# A fitted model's guesses for possibly hypothetical materials (not first-principles results)

Si3C2S2 [P42/nmc] was studied in ML-HSE06 with spin-orbit coupling, where its estimated bandgap energy equals 1.42 eV.

Within ML-HSE06, Y2ScBr5 [Pnma] is found to have an estimated bandgap energy of 0.96 eV.